ML estimates for materials that may not exist:

Crystal; Space group; Case; Theory; Remark; Result
a-Sr₀.₇₉P₀.₁₄B₀.₀₇O₁.₂₄₅; -; -; ML-r2SCAN; a learned potential made the glass; static dielectric constant 12.2
amorphous Fe63Ti37 oxide; -; -; ML-r2SCAN; a learned potential made the glass; static dielectric constant 21.4
IrY on amorphous HfO2 with 4.5 O/nm² between them; -; -; ML-r2SCAN; a learned potential made the glass; unrelaxed work of separation 3.67 J/m²
BeZr₂Ge₂SiSe; P4/nmm, #129; -; ML-r2SCAN; -; predicted band gap 0.00 eV
Ra₄O₇; P4mm, #99; -; ML-HSE06; -; predicted band gap 3.49 eV
ZrSi3 on amorphous Al2O3 with 7 O/nm² between them; -; -; ML-r2SCAN; "a learned potential made the glass; this method failed a lab check"; effective work function 4.18 eV
Pt₃Ni₂Sr; P6/mmm, #191; (Sr_Pt + Pt_Sr) defect complex, charge: 0; ML-r2SCAN; -; energy to exchange two nearby atoms 4.61 eV
Sb(0001) on Mg-ended KMgF3(001) (cubic perovskite structure); -; -; ML-r2SCAN+rVV10 with HSE06 band edges; -; electron barrier 5.25 eV
Pd(001) in contact with rutile-type TiO₂(101); -; -; ML-r2SCAN+rVV10 with HSE06 band edges; -; electron barrier 0.85 eV
double-layer Sb₂TeS₂; -; -; ML-r2SCAN+rVV10; this method failed a lab check; work of separation 0.298 J/m²
SrZrY2Zn2O8; P21; (001) surface; ML-r2SCAN; -; ionization potential 5.05 eV
Ga₂RhSc₃; P4/mmm, #123; -; ML-r2SCAN; -; resistivity at 300 K 26.5 μΩ cm
K₀.₅Ag₀.₅NbO₃–Ba₀.₅Pb₀.₅HfO₃ heterointerface, pseudomorphic on CaTiO₃(001); -; -; an ML model of a dielectric-dependent hybrid + SOC; this method failed a lab check; electron barrier from the first layer into the second 1.35 eV
In₃ZnPt₁₂; P4/mmm, #123; -; ML-r2SCAN; -; resistivity at 300 K 27.7 μΩ cm
AlIrTi; P6₃/mmc, #194; -; ML-r2SCAN; -; predicted band gap 0.00 eV
tetragonal RuO₂(110) deposited on hexagonal BN(0001), fit 2; -; -; ML-r2SCAN+rVV10 with HSE06 band edges; this method failed a lab check; electron barrier 4.34 eV
a-SiO₂/a-HfO₂ heterostructure with a ternary oxide interlayer of 75 cation% Yb and 25 cation% Nb; -; -; ML-r2SCAN; "a learned potential made the glass; this method failed a lab check; the HfO2 is largely crystalline"; threshold shift -0.135 V
a-SiScOxNy (Si:Sc = 73:27, O:N = 60:40); -; -; ML-r2SCAN; a learned potential made the glass; formation energy -2.30 eV/atom
MgH₂P₂O₇; C2/c, #15; (112̄) face; ML-r2SCAN; -; ionization potential 8.04 eV
Co₆Ti₂Zr₃Hf₅; Cmmm, #65; -; ML-r2SCAN; -; plasma frequency 2.78 eV
a-SiO₂/a-HfO₂ heterostructure with a ternary oxide interlayer of 75 cation% Ho and 25 cation% Be; -; -; ML-r2SCAN; "a learned potential made the glass; this method failed a lab check; the HfO2 is largely crystalline"; threshold shift -0.279 V
Zn5Se4S; R3m; Al on Zn's site; ML-r2SCAN with HSE06 band edges; further charges may be stable; transition level above valence band (+1/0) 2.43 eV
AlGa₃N₄; Cm, #8; V_N; ML-DD-RSH-CAM; further charges may be stable; transition level above valence band (0/-1) 4.03 eV
ScZnLaSrLi₂N₄; P2₁, #4; -; ML-r2SCAN; -; formation energy -1.05 eV per atom
GaPdLaCa; F4̄3m, #216; -; ML-r2SCAN; -; plasma frequency 4.22 eV
Zr₄C₃O; Pm3̄m, #221; -; ML-r2SCAN; -; resistivity at 300 K 18.8 μΩ cm
W₃Se₂S₄; Cm, #8; (111̄) face; ML-r2SCAN; -; ionization potential 5.28 eV
NbTaO₅; Immm, #71; -; ML-r2SCAN+U and HSE06; -; electronic permittivity 4.68
FeCrO4; Cmcm; (012) surface; ML-r2SCAN+rVV10; -; work function 5.98 eV
tantalum oxytrifluoride; Cmcm, #63; -; ML-r2SCAN and r2SCAN+rVV10; -; static dielectric constant 27.4
RuAsSe; P2₁, #4; -; ML-r2SCAN+rVV10; -; formation energy -0.50 eV per atom
tricalcium tungstate; R3̄, #148; Au_Ca; ML-HSE06; further charges may be stable; transition level above valence band (0/-1) 2.55 eV